Estimates, from a fitted model

Columns: ML-estimated shear modulus [GPa]; ML-estimated Debye temperature [K]; ML-estimated Young modulus [GPa]; ML-estimated bulk modulus K [GPa]
Pt0.08Cr0.92CoNi = 94 470 241 194
Ti0.03Ge0.97O2 = 58 510 146 98
Ti3P2 = 78 490 206 154
NbMo2 = 74 370 201 248
TbRuB3 = 137 550 329 199
Sb2S5 = 13.3 210 31.0 18.3
EuI3 = 8.4 120 22.1 17.0
Zr0.8Ti0.2C0.98 = 170 730 406 221
AgYbCl4 = 10.1 160 27.8 29.0
Sr2LiAlC2 = 39.9 380 95 60
MgTiNi2P2 = 78 480 203 145
SrNaGaSe3 = 17.5 210 44.4 31.7
Co2.95Rh0.05Mo = 112 500 304 237
CrTa = 84 350 224 222
Zn0.9Ni0.1O = 45.5 420 122 145
Ba0.97Eu0.03SiO3 = 35.6 370 90 71